Machine-learning estimates, not calculations

## P-3m1 ZrTe2(0001)/Fm-3m Mg2Ge(111) interface
ML-predicted r2SCAN+rVV10 results
remark: this method failed a lab check: work of separation
work of separation W_sep: 0.64 J m-2

## Fm-3m Co2MnSi(111)/Fm-3m Mg2Ge(111) interface
ML-predicted r2SCAN+rVV10 results
remark: this method failed a lab check: work of separation
work of separation W_sep: 2.38 J m-2

## Ce(111)/Ca-terminated CaZrO3(010)
ML-predicted r2SCAN+rVV10 results
remark: this method failed a lab check: a work of adhesion's change between two substrates
work of separation W_sep: 1.35 J m-2

## Fm-3m NbC(100) on Fm-3m ZrO2(111)
ML-predicted r2SCAN+rVV10 results
remark: this method failed a lab check: work of separation
work of separation W_sep: 1.24 J m-2